Calculated results with some random noise added

low quartz (SiO2), Ge_Si-Mg_Si pair; approximate HSE06 (remark: the host may rearrange around Ge_Si–Mg_Si(+1); the host may rearrange around Mg_Si(+1); a lower state of Mg_Si(+1) may be missing); charge-conserving binding energy for Ge_Si(0) + Mg_Si(+1) → Ge_Si–Mg_Si(+1) 0.18 eV
wurtzite AlN [P63mc], Hf on Al's site next to Y on Al's site; approximate HSE06; binding energy (positive if they attract) (between neutral defects) 0.25 eV
β-Ga2O3, C on O's site next to interstitial Li; approximate HSE06; binding energy in the neutral charge state 0.97 eV
monoclinic ZrO2 [P21/c], germanium on the zirconium site paired with substitutional nitrogen on the oxygen sublattice; approximate HSE06 (remark: the host may rearrange around Ge_Zr–N_O(+7); Ge_Zr–N_O(+7) may not be converged); pair binding energy (Ge_Zr(+1) + N_O(+5) + h⁺ → Ge_Zr–N_O(+7)) 1.94 eV
wurtzite GaN, 1NN complex of Mn substituting for Ga with C occupying one Ga site; approximate HSE06; binding energy (Fermi level at the valence band's top) -0.13 eV
polar orthorhombic HfO2, nearest-neighbor pair of F in place of one O atom and Al in place of one Hf atom; approximate HSE06 (remark: the host may rearrange around Al_Hf–F_O(+2); the host may rearrange around Al_Hf(+1)); energy gain upon Al_Hf(+1) + F_O(+1) → Al_Hf–F_O(+2) 0.05 eV
alpha-Al2O3 [R-3c], F_O substitutional defect paired with the Hf-on-Al substitution at nearest-neighbour distance; approximate HSE06; pair binding energy (F_O(+1) + Hf_Al(-1) → F_O–Hf_Al(0)) 1.2 eV
Hf0.5Zr0.5O2 in hafnia's polar orthorhombic form, with Hf and Zr in alternate (001) planes, empty Hf lattice site directly beside a single W atom replacing Hf; approximate HSE06 (remark: W_Hf–v_Hf can rearrange into a lower defect; v_Hf can rearrange into a lower defect; a level of W_Hf–v_Hf may be missing); binding energy of the pair in charge state -2 1.41 eV
zinc-blende GaAs, C on the As sublattice with the B-on-Ga substitution as its nearest neighbour; approximate HSE06; equilibrium binding energy at the valence band's top -0.48 eV
A-La2O3, complex of a Hf atom occupying a La site and a Hf_La substitution; approximate HSE06; binding energy of the pair in charge state 0 0.85 eV
4H-SiC, Ga on the Si sublattice immediately neighbouring Cl occupying one C site; approximate HSE06; complex binding energy, Cl_C(0) + Ga_Si(-1) → Cl_C–Ga_Si(-1) 0.63 eV
bulk 2H-WS2, N_S-Nb_W pair; approximate HSE06; charge-neutral pair binding energy 0.1 eV